Surrogate-model predictions

ML-HSE06 predicts that migration of interstitial manganese in HfZrO4 in Pc (ordered ferroelectric, charge 0) has a kinetic barrier to long-range diffusion of 2 eV.
ML-estimated HSE06 gives migration of interstitial Se in SiGe in F-43m (ordered zinc-blende, charge 0) a migration energy of 1.54 eV.
estimated r2SCAN predicts that interstitially diffusing Ge with charge -2 in BeO in P63mc (wurtzite) has a rate-limiting migration barrier of 1.76 eV.
ML-r2SCAN gives mobile interstitial S with charge +2 in YF3 in Pnma (orthorhombic) a rate-limiting migration barrier of 1.22 eV.